1. TaRu2Ag [No. 123]: ML-r2SCAN Drude plasma frequency 5.3 eV
2. interface between Si0.9B0.1O0.78N0.78 and GaN: ML-r2SCAN with hybrid band edges (remark: a learned potential made the glass; this method failed a lab check) conduction band offset (Si0.9B0.1O0.78N0.78 relative to GaN) 3.2 eV
3. Ba4Mg5Ge3Pt2Au3 [No. 10]: ML-r2SCAN+rVV10 incompressibility 53 GPa
4. Ge3V8SiO16 [P-1]: ML-r2SCAN+rVV10 estimated energy band gap 0.5 eV
5. CsRbLiPS4 [No. 198]: ML-r2SCAN estimated energy band gap 3.3 eV
6. NaLiAs2S4 [No. 1], (111) slab, from the bulk band edges: ML-HSE06 IP 5.7 eV
7. film of Ti5Si3 on GaN(000-1): ML-r2SCAN interface energy 0.4 J/m^2
8. Sc2Sn2O7 [No. 12], Al replacing Sn (Al_Sn): an ML model of the study of a defect (r2SCAN, against HSE06's band edges) (remark: further charges may be stable) defect formation energy at mid-gap under the most favorable growth conditions 0.7 eV